Please note that all values here are machine-learned estimates of the indicated method's results, not actual calculations or measurements. Some random noise has been added.

For a system consisting of a defect pair in SiGe (F-43m) with an interstitial Zr atom next to Ru at an interstitial site, the estimated HSE06 defect binding energy (pair and separate parts all uncharged, positive means bound) is about 1.8 eV.
Next is the Sc interstitial at the interface between VIr3 (relaxed from COD 1538096) and SiGe(110) (remark: an idealized interface), where estimated r2SCAN puts the interface segregation energy at -2.3 eV.
Estimated neutral-state binding energy for a pair of adjacent defects in rutile TiO2 comprising an extra Nb atom between lattice sites and substitutional H on the O site (estimated HSE06): 0.9 eV.
Based on estimated r2SCAN, the interface segregation energy (referenced to the dopant inside the semiconductor, negative if the best interface site attracts it) for substitutional In at the interface of Ge(001) with an overlayer of VB (relaxed from COD 2107291) (remark: an idealized interface) is estimated at about -0.8 eV.
For the Cu(001)-on-ZrC(110) (rock salt structure) interface carrying an amount of B equivalent to 0.67 ML (remark: this method has passed no lab check, and failed one on pairs that react), estimated r2SCAN+rVV10 gives the relaxed work of separation (cost per unit area of detaching the film, with the impurity on the more favourable face) as 2.4 J/m2.
The predicted pair binding strength (energy by which the neutral pair lies below its separate neutral constituents) for Sb occupying one P site immediately neighbouring the V_In defect in zinc-blende InP, using estimated HSE06, is 1.1 eV.
We report the estimated HSE06 trapping energy (energy released when the neutral cluster binds one more neutral interstitial) for the vacancy-dopant cluster Ge3V in Si (Fd-3m) with an interstitial Pt atom attached as about 4.3 eV.
The estimated r2SCAN prediction for the bulk-to-interface segregation energy of Al substituting for Ge at the Ge(001) face beneath a layer of Hf5Si3 (Mn5Si3 type) (remark: an idealized interface) is -1.0 eV.
Checked the estimated HSE06 pair dissociation energy (energy needed to split the neutral pair into isolated neutral defects) for a vacancy on the O sublattice and one Ta atom in place of a host Ti atom on neighbouring sites in anatase TiO2 and got -0.9 eV.
The estimated HSE06 data give the pairing energy (isolated neutral defects minus neutral pair, positive if bound) for one Fe atom in place of a host Si atom directly beside the Mn interstitial in Si as about 2.0 eV.
For germanium containing an extra Ag atom between lattice sites and Co at a site normally held by Ge as nearest neighbours, the pair binding energy (energy of the isolated neutral defects minus that of the neutral pair) at the estimated HSE06 level of theory is 1.8 eV.
Entry for the RuAl(110)/β-gallia-type Al2O3(100) interface after the addition of Mg impurities at 2.0e14 cm⁻² (remark: not checked against measurements): estimated r2SCAN work of separation (relaxed separated slabs minus the joined interface, per unit area, with the impurity on its preferred side) = 0.4 J/m².
In this work, the defect-pair binding energy for the F-on-O substitution next to interstitial Zr in Si2N2O (remark: all defects neutral) at the estimated HSE06 level is 0.9 eV.
The value we adopt for the estimated HSE06 cluster binding energy (isolated neutral vacancy and dopants minus the neutral cluster) of the vacancy-centred Sb3InV cluster in Ge (Fd-3m) is 5.6 eV.
We consider one Ti atom in place of a host Ga atom in the first coordination shell of the Al interstitial in crystalline InGaZnO4, with Ga and Zn ordered in rows, for which the estimated HSE06 complex binding energy (sum of the two neutral formation energies minus that of the neutral pair) is -0.7 eV.
Property: pair dissociation energy (energy needed to split the neutral pair into isolated neutral defects); system: germanium with a substitutional H atom sitting right next to interstitial Ta; estimated HSE06 value: 2.5 eV.
Going by estimated HSE06, the binding energy (drop in energy from two distant neutral defects to one neutral pair) for substitutional Te on the O site adjacent to a single Ag interstitial in zircon, ZrSiO4 should be 0.75 eV.
With estimated HSE06, the pairwise binding energy for the Al-on-In substitution paired with a single B interstitial at nearest-neighbour distance in In2O3 (remark: all defects neutral) is 0.83 eV.
